Estimates for ideal, clean interfaces

Calculations on ZnSe(100) (F-43m) on a Bi2In4S9(100) (P2_1/m) substrate with ML-predicted r2SCAN+rVV10 yield an interface separation energy of 0.4 J m⁻².
Calculations on NbB2(10-11) (P6/mmm) on a TaGe2(10-11) (P6_222) substrate with ML-predicted r2SCAN+rVV10 yield an interface separation energy of 2.3 J m⁻².
Calculations on Na2Se(110) (Fm-3m) on a CdTe(100) (F-43m) substrate with ML-predicted r2SCAN+rVV10 yield an interface separation energy of 0.5 J m⁻².
Calculations on RaF2(111) (Fm-3m) on a NiTiO3(0001) (R-3) substrate with ML-predicted r2SCAN+rVV10 yield an interface separation energy of 1.7 J m⁻².
Calculations on Pt2Si(100) (I4/mmm) on a WC(10-10) (P-6m2) substrate with ML-predicted r2SCAN+rVV10 yield an interface separation energy of 3.5 J m⁻².
Calculations on YPt3(110) (Pm-3m) on a V8N(110) (P4_2/mnm) substrate with ML-predicted r2SCAN+rVV10 yield an interface separation energy of 5.7 J m⁻².
Calculations on NiS(10-11) (R3m) on a LiZn(100) (Fd-3m) substrate with ML-predicted r2SCAN+rVV10 yield an interface separation energy of 2.1 J m⁻².
Calculations on ZrS(001) (P4/nmm) on a CoPt(100) (P4/mmm) substrate with ML-predicted r2SCAN+rVV10 yield an interface separation energy of 2.7 J m⁻².
Calculations on MnGa(001) (P4/mmm) on a CdBr2(0001) (P6_3mc) [4H polytype] substrate with ML-predicted r2SCAN+rVV10 (remark: this method failed a lab check: work of separation) yield an interface separation energy of 0.5 J m⁻².
Calculations on Pm-3m HfIr3(111) on Ccce AuSn4(010) with ML-predicted r2SCAN+rVV10 yield an interface separation energy of 2.6 J m⁻².
Calculations on Ni(111) (Fm-3m) on a PbTe(111) (Fm-3m) substrate with ML-predicted r2SCAN+rVV10 (remark: this method failed a lab check: work of separation) yield an interface separation energy of 1.7 J m⁻².
Calculations on IrO2(100) (P4_2/mnm) on a GdSb(100) (Fm-3m) substrate with ML-predicted r2SCAN+rVV10 yield an interface separation energy of 3.2 J m⁻².
Calculations on HoHg(110) (Pm-3m) on a BaMoO4(101) (I4_1/a) substrate with ML-predicted r2SCAN+rVV10 (remark: this method failed a lab check: work of separation) yield an interface separation energy of 1.4 J m⁻².
Calculations on WC(10-10) (P-6m2) on a Cd2GeAs4(001) (Pnma) substrate with ML-predicted r2SCAN+rVV10 (remark: this method failed a lab check: work of separation) yield an interface separation energy of 1.5 J m⁻².
Calculations on P63/mmc AlTi4N3(0001) on Im-3m Nb(111) with ML-predicted r2SCAN+rVV10 yield an interface separation energy of 4 J m⁻².
Calculations on Al(111)/CaSnO3(001) with ML-predicted r2SCAN+rVV10 (remark: this method failed a lab check: a work of adhesion's change between two substrates) yield a work of interfacial separation per unit area of 1.9 J m⁻².